Predictions of a model fitted to DFT for real and hypothetical materials (not first-principles results)

We ran ML-r2SCAN on Ca3PdAl3Ge2 (P-62m) and found that its elastic constant (C12) is 38 GPa.
When Zr3Co3Ge2 (P-3m1) is calculated with ML-r2SCAN, the elastic constant (C12) is 103 GPa.
When Pd3Ge2Al (Cmmm) is calculated with ML-r2SCAN, the elastic constant (C12) is 113 GPa.
When Y2InCuGe3 (I212121) is calculated with ML-r2SCAN, the elastic constant (C12) is 54 GPa.
When TmAuIn (P-62m) is calculated with ML-r2SCAN, the elastic constant (C12) is 61 GPa.
We ran ML-r2SCAN on LaRh2Ga (Pmmn) and found that its elastic constant (C12) is 81 GPa.
When ZrRh4Zn2Si (P4/mmm) is calculated with ML-r2SCAN, the elastic constant (C12) is 148 GPa.
We ran ML-r2SCAN on Sc3MoPd2 (P-3m1) and found that its elastic constant (C12) is 93 GPa.
When Cu5Te (C2/m) is calculated with ML-r2SCAN, the elastic constant (C12) is 73 GPa.
When CaRhPtGe2 (I-4m2) is calculated with ML-r2SCAN, the elastic constant (C12) is 80 GPa.
When Ba2SiSe4 (P-1) is calculated with ML-r²SCAN+rVV10 and r²SCAN, the elastic constant (C12) is 18 GPa.
When LaAu (Pnma) is calculated with ML-r2SCAN, the elastic constant (C12) is 58 GPa.
We ran ML-r2SCAN on SrNb2V2O11 (R-3m) and found that its elastic constant (C12) is 90 GPa.
We ran ML-r2SCAN on TbOsSn2 (Immm) and found that its elastic constant (C12) is 70 GPa.
When La4Ag3Ga (I-43m) is calculated with ML-r2SCAN, the elastic constant (C12) is 45 GPa.
When AsInS2 (C2/m) is calculated with ML-r²SCAN+rVV10, the elastic constant (C12) is 26 GPa.